Machine-learning estimates, not calculations

crystal & method & remark & result \\
\hline
film of aluminum(111) on Ba3In2O6(001) & ML-estimated r2SCAN+rVV10 & this method failed a lab check: work of separation & work of separation (WoS) 1.5 J m-2 \\
film of LaZn(110) on holmium(10-11) & ML-estimated r2SCAN+rVV10 & - & work of separation (WoS) 2.1 J m-2 \\
film of vanadium aluminum carbide (0001) on vanadium diboride (10-12) & ML-estimated r2SCAN+rVV10 & - & work of separation (WoS) 4.8 J m-2 \\
film of V3B2(100) on YCu5(11-21) & ML-estimated r2SCAN+rVV10 & - & work of separation (WoS) 3.8 J m-2 \\
film of strontium tungstate (001) on gallium phosphide (100) & ML-estimated r2SCAN+rVV10 & - & work of separation (WoS) 0.8 J m-2 \\
film of vanadium aluminum carbide (0001) on Cu2CdSiSe4(010) & ML-estimated r2SCAN+rVV10 & this method failed a lab check: work of separation & work of separation (WoS) 2.6 J m-2 \\
film of copper germanium sulfide (010) on lead selenide (110) & ML-estimated r2SCAN+rVV10 & - & work of separation (WoS) 0.5 J m-2 \\
film of cesium hexachlorostannate (100) on Ba2OTe(001) & ML-estimated r2SCAN+rVV10 & - & work of separation (WoS) 0.2 J m-2 \\
Pm-3m ThRh3(100) on P42/nmc HfO2(001) & ML-estimated r2SCAN+rVV10 & this method failed a lab check: work of separation & work of separation (WoS) 1.6 J m-2 \\
film of YCo5(11-21) on LaZn5(0001) & ML-estimated r2SCAN+rVV10 & - & work of separation (WoS) 3.3 J m-2 \\
I-42d AgInS2(101) on I-42d CdSnAs2(110) & ML-estimated r2SCAN+rVV10 & - & work of separation (WoS) 0.5 J m-2 \\
gallium nitride (11−20) with a tungsten(110) overlayer & ML-estimated r2SCAN+rVV10 & this method failed its lab check & interfacial cleavage energy 3.1 J m-2 \\
I4/mcm Mo5Ge3(100) on P42/mnm MoO2(100) & ML-estimated r2SCAN+rVV10 & - & work of separation (WoS) 1.7 J m-2 \\
Fm-3m Au(110) on P6/mmm TiB2(10-12) & ML-estimated r2SCAN+rVV10 & - & work of separation (WoS) 3.5 J m-2 \\
film of V3Sb(110) on trigonal germanium dioxide (10-11) & ML-estimated r2SCAN+rVV10 & this method failed a lab check: work of separation & work of separation (WoS) 3.6 J m-2 \\
R-3m SnSb2Te4(0001) on Pbcn AlTaO4(001) & ML-estimated r2SCAN+rVV10 & - & work of separation (WoS) 0.3 J m-2 \\